Estimated by a model fitted to DFT

Q: What does estimated HSE06 give for the vacancy–Li complex (v_Zr–Li_Zr) in HZO (HfZrO4) (Pc, no. 7) (compositionally ordered alloy) (remark: shallow levels aren't counted)?
A: The transition level below conduction band (-1/-2) is 3.92 eV.

Q: What does surrogate HSE06 give for the H–Y complex (H_i–Y_Al) in sapphire (alumina) (remark: shallow levels aren't counted)?
A: The transition level below conduction band (+1/-1) is 2.69 eV.